Properties predicted by machine learning for materials that may not exist.

At the ML-DFT (r2SCAN) level, Cr$_2$MoCa$_3$B$_{12}$ in #12 shows a formation energy of -0.46 eV/atom.

At the ML-DFT (r2SCAN) level, ZnO(10$\bar{1}$0) with an Er$_3$Si$_5$ overlayer shows an interface energy of -3.59 J/m².

At the ML-DFT (r2SCAN) level, NaPb2IO6 in Fm-3m shows a mean electron effective mass of 0.57 m_e.

According to ML-r2SCAN+U+rVV10, MoBr$_2$Cl in #59 has a bulk modulus of 18.5 GPa.

At the ML-hybrid DFT (HSE06) level, MoMnBi$_2$O$_6$ in #2 shows an electronic permittivity of 6.73.

According to ML-DFT (r2SCAN), the (3-2-12) surface of Nb6TaRu7 in R-3 has a work function of 4.29 eV.

According to ML-hybrid DFT (HSE06), Fe$_{14}$Ba$_{12}$O$_{33}$ in #1 has a predicted band gap of 3.01 eV.

At the ML-r2SCAN+rVV10 level, Pnnm NiSb2(101) on P4/nmm LaOCl(001) (remark: this method failed a lab check) shows a work of separation of 0.29 J/m².

According to ML-DFT (r2SCAN), the (103) surface of SrNbWO6 in P4/nmm has a work function of 3.72 eV.

According to ML-r2SCAN+rVV10 with HSE06 band edges, monolayer h-BN on Sb(0001) (remark: this method failed a lab check) has an electron barrier of 3.09 eV.

At the ML-r2SCAN+rVV10 level, CrBa$_4$O in #10 shows a formation energy of -0.80 eV/atom.

According to ML-DFT (r2SCAN), Bi2Ge2O7 in I-43m has a mean electron effective mass of 1.24 m_e.